## orthorhombic SeSi₃Ti₂ in #63
ML-r2SCAN+rVV10 results
K_0: 114 GPa

## orthorhombic As₃Ga₂InSeZn in #36
ML-r2SCAN+rVV10 results
K_0: 67 GPa